Surrogate-model predictions

## 4H-SiC [P63mc], Al_C substitutional defect directly beside H on the C sublattice
ML-estimated HSE06 results
remark: shallow levels aren't counted
ε(+2/+1) above the valence band maximum: 0.43 eV

## β-Ga2O3, Sb in place of one Ga atom paired with a C atom at an interstitial site
estimated HSE06 results
binding energy (positive if they attract) (Fermi level at the host's own trapped hole's level): -1.4 eV

## monoclinic HfO2, vanadium interstitial migration, q = +2
ML-estimated r2SCAN results
migration barrier: 2.87 eV

## monoclinic ZrO2 [P21/c], As on Zr's site next to interstitial Li
ML-predicted HSE06 results
neutral complex dissociation energy: 2.83 eV

## Y3Al5O12 [Ia-3d], Cr migration by the interstitial mechanism, garnet, charge +2
ML-predicted HSE06 results
migration barrier: 0.85 eV

## wurtzite GaN, Re on Ga's site next to interstitial Li
estimated HSE06 results
binding energy associated with Re_Ga(-1) + Li_i(+1) + e⁻ → Re_Ga–Li_i(-1): 0.83 eV

## cubic ZnSe, first-neighbour pair formed by Fe at an interstitial site and S at a site normally held by Se
surrogate HSE06 results
remark: shallow levels aren't counted
transition level below conduction band (+1/0): 0.81 eV

## diamond, Mg on C's site next to interstitial Li
surrogate HSE06 results
reaction energy gain for Mg_C(-1) + Li_i(+1) → Mg_C–Li_i(0): 3.44 eV

## θ-Al2O3 [C2/m], single Ta atom replacing Al next to one C atom in place of a host O atom
ML-predicted HSE06 results
equilibrium binding energy at the conduction band's bottom: 0.77 eV

## hexagonal La2O3, nearest-neighbor pair of Sb on the La site and C substituting for O
surrogate HSE06 results
remark: shallow levels aren't counted
ε(-2/-4) measured down from the conduction band edge: 0.61 eV

## diamond cubic Si [Fd-3m], interstitial Cu paired with a Cu atom at an interstitial site
surrogate HSE06 results
remark: shallow levels aren't counted
transition level above valence band (+1/0): 0.67 eV

## h-BN [P63/mmc], Hf_B-Y_B pair
ML-predicted HSE06 results
defect-pair binding energy for Hf_B(0) + Y_B(0) → Hf_B–Y_B(0): 0.95 eV

## In2O3 [Ia-3], H migration by the interstitial mechanism, bixbyite, charge +1
ML-predicted HSE06 results
activation energy for migration: 0.79 eV

## zinc-blende ZnS, substitutional Be on the Zn site paired with Ti occupying one Zn site at nearest-neighbour distance
surrogate HSE06 results
complex binding energy, Be_Zn(0) + Ti_Zn(0) → Be_Zn–Ti_Zn(0): 0.14 eV

## cubic GaAs, nearest-neighbor pair of yttrium substituting for gallium and tantalum substituting for gallium
surrogate HSE06 results
binding energy of the complex formed via Ta_Ga(+1) + Y_Ga(0) → Ta_Ga–Y_Ga(+1): 0.09 eV

## beta-Si3N4 [P63/m], Hf at a site normally held by Si in the first coordination shell of an extra Na atom between lattice sites
estimated HSE06 results
pair binding energy at total charge +1: 0.25 eV

## Si2N2O [Cmc21], vacancy-mediated C diffusion, orthorhombic, on N's site, paired with a vacancy of N, charge 0
surrogate r2SCAN results
diffusion barrier: 4.58 eV

## CaF2 [Fm-3m], Mo_Ca-S_F pair
ML-predicted HSE06 results
remark: shallow levels aren't counted
(+1/0) level measured from the valence band maximum: 5.23 eV

## cubic BAs [F-43m], extra, interstitial Cu atom beside As in place of one B atom
estimated HSE06 results
remark: shallow levels aren't counted
(+1/0) level measured from the valence band maximum: 1.52 eV

## GaSb [F-43m], Ni substituting Ga and migrating via a Ga vacancy, q = +1, zinc-blende
ML-estimated HSE06 results
migration barrier: 1.44 eV

## α-quartz SiO2, substitutional N on the O sublattice next to a V_Si vacancy
ML-predicted HSE06 results
remark: shallow levels aren't counted
ε(+1/0) above the valence band maximum: 2.85 eV

## HfZrO4 [Pc], aluminum replacing a zirconium atom paired with calcium on the hafnium site, an ordered alloy
ML-estimated HSE06 results
remark: shallow levels aren't counted
transition level above valence band (-1/-3): 1.71 eV

## wurtzite AlN, Se occupying one N site directly beside Re on the Al sublattice
ML-HSE06 results
binding energy (positive if they attract) (Re_Al(+2) + Se_N(+1) → Re_Al–Se_N(+3)): -1 eV

## diamond-cubic Ge [Fd-3m], B on Ge's site next to F on Ge's site
surrogate HSE06 results
remark: shallow levels aren't counted
transition level for +2/+1 relative to the VBM: 0.29 eV

## quartz-type GeO2, nearest-neighbour configuration of Li occupying one Ge site and N substituting for O
surrogate HSE06 results
remark: shallow levels aren't counted
ε(-2/-3) above the valence band maximum: 4.67 eV

## cubic Sc2O3 [Ia-3], nearest-neighbor pair of a Be interstitial and a W_Sc substitution
estimated HSE06 results
remark: shallow levels aren't counted
(+1/0) level measured from the valence band maximum: 4.5 eV